Properties predicted by machine learning for real and hypothetical materials

Al(111) on CaWO4(001) (scheelite structure) by ML-r2SCAN+rVV10 with HSE06 band edges -> barrier height Φ<sub>Bn</sub> 0.8 eV
rock salt-structured SrO (001) covered by Ta (110) by ML-r2SCAN+rVV10 with HSE06 band edges -> barrier height Φ<sub>Bn</sub> 0.6 eV
Mo(110) on MgCO3(10−14) (calcite structure) by ML-r2SCAN+rVV10 with HSE06 band edges -> barrier height Φ<sub>Bn</sub> 2.3 eV
Sr(111) on HfSiO4(101) (zircon structure) by ML-r2SCAN+rVV10 with HSE06 band edges -> barrier height Φ<sub>Bn</sub> 2.1 eV
calcite-structured CaCO<sub>3</sub> (10−14) covered by In (101) by ML-r2SCAN+rVV10 with HSE06 band edges -> barrier height Φ<sub>Bn</sub> 3.3 eV
bixbyite-structured Y<sub>2</sub>O<sub>3</sub> (110) covered by Ga (010) by ML-r2SCAN+rVV10 with HSE06 band edges -> barrier height Φ<sub>Bn</sub> 2.0 eV
β-YF3-structured YF<sub>3</sub> (010) covered by La (001) by ML-r2SCAN+rVV10 with HSE06 band edges -> barrier height Φ<sub>Bn</sub> 2.4 eV
fluorite-structured CeO<sub>2</sub> (110) covered by CoAl (110) by ML-r2SCAN+rVV10 with HSE06 band edges -> barrier height Φ<sub>Bn</sub> 0.7 eV
SiO<sub>2</sub> (111) (α-cristobalite type) covered by Ti (0001) by ML-r2SCAN+rVV10 with HSE06 band edges -> barrier height Φ<sub>Bn</sub> 3.5 eV
scheelite-structured LiYF<sub>4</sub> (101) covered by CuZn (110) by ML-r2SCAN+rVV10 with HSE06 band edges -> barrier height Φ<sub>Bn</sub> 4.1 eV
Ga<sub>2</sub>O<sub>3</sub> (010) (β-gallia type) covered by Co (0001) by ML-r2SCAN+rVV10 with HSE06 band edges -> barrier height Φ<sub>Bn</sub> 1.1 eV
scheelite-structured SrMoO<sub>4</sub> (001) covered by Au (001) by ML-r2SCAN+rVV10 with HSE06 band edges -> barrier height Φ<sub>Bn</sub> 1.5 eV
BaO-terminated cubic perovskite-structured BaSnO<sub>3</sub> (001) covered by Pd (111) by ML-r2SCAN+rVV10 with HSE06 band edges -> barrier height Φ<sub>Bn</sub> 0.5 eV
rhombohedral oxyfluoride-structured YOF (0001) covered by Tl (0001) by ML-r2SCAN+rVV10 with HSE06 band edges -> barrier height Φ<sub>Bn</sub> 2.4 eV
orthorhombic perovskite-structured NaTaO<sub>3</sub> (120) covered by NiAl (110) by ML-r2SCAN+rVV10 with HSE06 band edges -> barrier height Φ<sub>Bn</sub> 0.0 eV
zircon-structured ZrSiO<sub>4</sub> (101) covered by Co (0001) by ML-r2SCAN+rVV10 with HSE06 band edges -> barrier height Φ<sub>Bn</sub> 3.0 eV